Formula; Symmetry; Case; Method; Remark; Result
amorphous Al73Cu20B7 oxynitride with 50% N; -; -; ML-DFT (r2SCAN); a learned potential made the glass; DC dielectric constant 10.0
tetragonal Pr3Si6N11; P4bm, #100; -; ML-DFT (r2SCAN); -; ε_∞ 5.06
Co(0001)/1L-TiS3; -; -; ML-r²SCAN+rVV10; -; unrelaxed work of separation W_sep 2.47 J m-2
tetragonal ordered SrHf0.75Ti0.25O3; I4mm, #107; Al interstitial defect (Al_i); an ML model of the study of a defect (r²SCAN, against HSE06's band edges); further charges may be stable; defect formation energy at mid-gap under the most favorable growth conditions -1.31 eV
trigonal AcTaNbO6; P312, #149; -; ML-PBE0; -; estimated energy gap 2.23 eV
orthorhombic ordered Li2.8Na0.2N; Cmmm, #65; -; ML-hybrid DFT (HSE06); -; estimated energy gap 1.94 eV
rhombohedral ZnSnO3; R-3, #148; Al substituting for Zn (Al_Zn), in the growth that favours it most; ML-r²SCAN with HSE06 band edges; further charges may be stable; formation energy for E_F in the middle of the band gap -0.95 eV
monoclinic Ca5MgInHS8; P2/m, #10; at 300 K; ML-r²SCAN+rVV10; -; κ_L (isotopically pure) 2.58 W/m-K